Estimates for ideal, clean interfaces

Cu3Ge(001) with a CrB4(100) overlayer was studied in surrogate r2SCAN+rVV10, where its work of separation equals 3.46 J/m².
Fm-3m TaC(100) on I-42d CuPN2(101) was studied in surrogate r2SCAN+rVV10 (remark: this method failed a lab check: work of separation), where its work of separation equals 2.18 J/m².
F-43m CdSe(100) on Pm-3m SrZrO3(100) was studied in surrogate r2SCAN+rVV10, where its work of separation equals 1.04 J/m².
Within surrogate r2SCAN+rVV10, Xe(110) with a K3AuO(110) overlayer is found to have a work of separation of 0.15 J/m².
R-3 CaSnO3(01-12) on I-42d MgGeAs2(100) was studied in surrogate r2SCAN+rVV10, where its work of separation equals 1.39 J/m².
Within surrogate r2SCAN+rVV10, WO3(001) with a HoHg(110) overlayer (remark: this method failed a lab check: work of separation) is found to have a work of separation of 2.41 J/m².
LaSb(100) with a NiSi(001) overlayer was studied in surrogate r2SCAN+rVV10, where its work of separation equals 1.71 J/m².
Lu(10-11) with a CoSi2(111) overlayer was studied in surrogate r2SCAN+rVV10, where its work of separation equals 3.82 J/m².
Bi2Te2S(0001) with a PtGe2(110) overlayer was studied in surrogate r2SCAN+rVV10 (remark: this method failed a lab check: work of separation), where its work of separation equals 0.33 J/m².
Within surrogate r2SCAN+rVV10, MgCu2(100) with a PdCoO2(01-15) overlayer is found to have a work of separation of 3.12 J/m².
P63/mmc Cr2AlC(10-10) on Pa-3 PdAs2(110) was studied in surrogate r2SCAN+rVV10, where its work of separation equals 1.75 J/m².
Within surrogate r2SCAN+rVV10, VIr3(111) with a NbRh3(100) overlayer is found to have a work of separation of 5.43 J/m².
Cmcm YSi(010) on I4/mcm BaTe2(100) was studied in surrogate r2SCAN+rVV10 (remark: this method failed a lab check: work of separation), where its work of separation equals 1.5 J/m².
I4/mmm In(101) on Pa-3 PdAs2(110) was studied in surrogate r2SCAN+rVV10, where its work of separation equals 1.36 J/m².
the MoN-terminated MoN(11−20)/Fe(110) interface was studied in surrogate r2SCAN+rVV10 (remark: this method has passed no lab check, and failed one on pairs that react), where its work of separation equals 3.8 J/m².
cubic CdS(110) with a Ru(10-10) overlayer was studied in surrogate r2SCAN+rVV10 (remark: this method failed a lab check: work of separation), where its work of separation equals 2.06 J/m².